{"compound": "In0.375Al0.375Ga0.25As/In0.4375Ga0.5625As interface on a (110) In0.4375Ga0.5625As substrate", "method": "ML-HSE06 + SOC", "remark": "this method failed a lab check", "conduction band discontinuity ΔEc (positive if higher in In0.4375Ga0.5625As) [eV]": -0.35}
{"compound": "In0.3125Ga0.6875As0.75Sb0.25/GaAs0.75Sb0.25 interface on a (001) GaAs substrate", "method": "ML-HSE06 + SOC", "remark": "this method failed a lab check", "conduction band discontinuity ΔEc (positive if higher in GaAs0.75Sb0.25) [eV]": 0.22}
{"compound": "Si0.0625Ge0.875Sn0.0625/Si interface on a (110) GaAs substrate", "method": "ML-HSE06 + SOC", "remark": "this method failed a lab check", "conduction band discontinuity ΔEc (positive if higher in Si) [eV]": -0.38}
{"compound": "In0.0625Al0.875Ga0.0625P/GaP interface on a (001) GaP substrate", "method": "ML-HSE06 + SOC", "remark": "this method failed a lab check", "conduction band discontinuity ΔEc (positive if higher in GaP) [eV]": 0.54}
{"compound": "Si0.46875Ge0.53125/Al0.3125Ga0.6875As0.4375P0.5625 interface on a (001) Ge substrate", "method": "ML-HSE06 + SOC", "remark": "this method failed a lab check", "conduction band discontinuity ΔEc (positive if higher in Al0.3125Ga0.6875As0.4375P0.5625) [eV]": 0.31}
{"compound": "CdTe/In0.5Ga0.5Sb interface on a (110) MgTe substrate", "method": "ML-HSE06 + SOC", "remark": "this method failed a lab check", "conduction band discontinuity ΔEc (positive if higher in In0.5Ga0.5Sb) [eV]": -0.53}
{"compound": "GaAs0.125Sb0.875/In0.5Al0.5As0.75Sb0.25 on InAs0.4375P0.5625(001)", "method": "ML-HSE06 + SOC", "remark": "this method failed a lab check", "conduction band discontinuity ΔEc (positive if higher in In0.5Al0.5As0.75Sb0.25) [eV]": -0.16}
{"compound": "InAs0.75P0.25/Zn0.6875Cd0.3125S interface on a (001) GaAs substrate", "method": "ML-HSE06 + SOC", "remark": "this method failed a lab check", "conduction band discontinuity ΔEc (positive if higher in Zn0.6875Cd0.3125S) [eV]": 0.53}